Machine-learning estimates, not calculations

When Rh(001) on Ni2B(112) (CuAl2 structure) is calculated with ML-r²SCAN+rVV10 (remark: this method has passed no lab check, and failed one on pairs that react), the ideal work of separation (W_sep) is 4.62 J/m^2.

We ran ML-r²SCAN+rVV10 on TaN-terminated ditantalum nitride (11−21) (ε-Fe2N type) with a rhodium(111) overlayer (remark: this method has passed no lab check, and failed one on pairs that react) and found that its ideal work of separation (W_sep) is 5.2 J/m^2.